Calculated results with some random noise added

Task: estimate the approximate HSE06 result for the (N_O + N_O) complex in cubic scandia.
Answer: binding energy (positive = bound) for (N_O-N_O)•• from N_O× + N_O•• 3.62 eV

Q: What does approximate HSE06 give for Mg on Al's site next to a vacancy of Al in rhombohedral LaAlO3 (R-3c)?
A: The binding energy (positive = bound) for n-type limit, EF = Ec is -0.73 eV.

Q: What does approximate HSE06 give for the (Oᵢ + Zr_Hf) complex in m-hafnia?
A: The binding energy (positive = bound) for neutral defects is -0.04 eV.

Q: What does approximate HSE06 give for the (Fᵢ + P_N) complex in wurtzite gallium(III) nitride (remark: F_i can rearrange into a lower defect)?
A: The binding energy (positive = bound) for (P_N-Fᵢ)• from P_N× + Fᵢ• is 1.87 eV.

Q: What does approximate HSE06 give for the (V_N + C_N) complex in wurtzite aluminum nitride?
A: The binding energy (positive = bound) for (C_N-V_N)• from C_N× + V_N• is 0.71 eV.

Task: estimate the approximate HSE06 result for the (B_Ge + As_Si) complex in zinc-blende Si₀.₅Ge₀.₅ (No. 216) (an ordered alloy).
Answer: binding energy (positive = bound) for neutral defects 1.82 eV

Task: estimate the approximate HSE06 result for the (In_Si + B_Si) complex in diamond cubic silicon.
Answer: binding energy (positive = bound) for (B_Si-In_Si)′ from B_Si′ + In_Si× 0.29 eV

Task: estimate the approximate HSE06 result for the (Si_Ga + N_O) complex in beta-gallium(III) oxide (remark: N_O–Si_Ga(+5) is lower with its parts further apart; N_O–Si_Ga(+5) has rearranged away from the named sites; the host may rearrange around N_O–Si_Ga(+5); N_O–Si_Ga(+5) may not be converged).
Answer: binding energy (positive = bound) for (N_O-Si_Ga)••••• from N_O•••• + Si_Ga• -1.33 eV

Task: estimate the approximate HSE06 result for the (Oᵢ + Oᵢ) complex in IGZO (No. 10) (an ordered alloy).
Answer: binding energy (positive = bound) for (Oᵢ-Oᵢ)× from Oᵢ× + Oᵢ× -0.42 eV

Task: estimate the approximate HSE06 result for the (Oᵢ + Nᵢ) complex in 4H-silicon carbide (No. 186) (remark: N_i–O_i can rearrange into a lower defect; N_i can rearrange into a lower defect).
Answer: binding energy (positive = bound) for (Nᵢ-Oᵢ)•• from Nᵢ• + Oᵢ• 2.05 eV

Task: estimate the approximate HSE06 result for Al on Ge's site next to Bi on Ge's site in diamond-cubic Ge (Fd-3m).
Answer: binding energy (positive = bound) for neutral defects 0.42 eV

Q: What does approximate HSE06 give for the (Hᵢ + Ti_Hf) complex in ordered Hf₀.₅Zr₀.₅O₂ (No. 7) (an ordered alloy)?
A: The binding energy (positive = bound) for (Ti_Hf-Hᵢ)× from Ti_Hf′ + Hᵢ• is 0.74 eV.

Task: estimate the approximate HSE06 result for Al on C's site next to interstitial H in C (Fd-3m).
Answer: binding energy (positive = bound) for neutral defects 3.09 eV

Task: estimate the approximate HSE06 result for the (Ti_Mo + N_S) complex in 2H-molybdenum disulphide (No. 194).
Answer: binding energy (positive = bound) for (N_S-Ti_Mo)′′ from N_S′ + Ti_Mo′ -0.19 eV

Q: What does approximate HSE06 give for the (Hᵢ + V_Ca) complex in α-calcium fluoride (remark: the host may rearrange around v_Ca–H_i(+1); the host may rearrange around v_Ca(0))?
A: The binding energy (positive = bound) for (V_Ca-Hᵢ)• from V_Ca× + Hᵢ• is 1.19 eV.

Task: estimate the approximate HSE06 result for the (Mg_In + Mg_In) complex in bixbyite indium(III) oxide (No. 206).
Answer: binding energy (positive = bound) for (Mg_In-Mg_In)′′ from Mg_In′ + Mg_In′ 0.22 eV

Q: What does approximate HSE06 give for the (V_Si + V_O) complex in sinoite (disilicon dinitride oxide) (remark: the host may rearrange around v_Si(-2); v_Si can rearrange into a lower defect)?
A: The binding energy (positive = bound) for (V_O-V_Si)′′ from V_O× + V_Si′′ is 2.78 eV.

Q: What does approximate HSE06 give for a vacancy of La next to a vacancy of O in hexagonal La2O3 (P-3m1)?
A: The binding energy (positive = bound) for EF = Ev + Eg/2 is 1.43 eV.

Q: What does approximate HSE06 give for the (V_Mg + Sc_Mg) complex in magnesia (No. 225)?
A: The binding energy (positive = bound) for (Sc_Mg-V_Mg)× from Sc_Mg• + V_Mg′ is 0.61 eV.

Task: estimate the approximate HSE06 result for the (V_Se + In_Zn) complex in cubic zinc(II) selenide.
Answer: binding energy (positive = bound) for neutral defects 0.96 eV

Task: estimate the approximate HSE06 result for Al on Si's site next to Al on Si's site in ZrSiO4 (I41/amd).
Answer: binding energy (positive = bound) for (Al_Si-Al_Si)× from Al_Si× + Al_Si× 0.59 eV

Task: estimate the approximate HSE06 result for the (Mg_Ga + Cu_Ga) complex in zinc-blende gallium(III) arsenide (No. 216).
Answer: binding energy (positive = bound) for neutral defects 0.08 eV

Task: estimate the approximate HSE06 result for the (V_O + Cl_O) complex in monoclinic zirconium dioxide.
Answer: binding energy (positive = bound) for (Cl_O-V_O)• from Cl_O• + V_O× 0.1 eV

Q: What does approximate HSE06 give for the (C_Si + B_Si) complex in β-silicon nitride?
A: The binding energy (positive = bound) for (B_Si-C_Si)× from B_Si× + C_Si× is 0.23 eV.